Approximate values from a learned model for possibly hypothetical materials.

rhombohedral Ta4Nb4ZnSiPd5 (R3m, #160); ML-r2SCAN meta-GGA; plasma frequency 2.93 eV
rhombohedral MnCr3Ta2 (R-3m, #166); ML-r2SCAN meta-GGA; plasma frequency 3.50 eV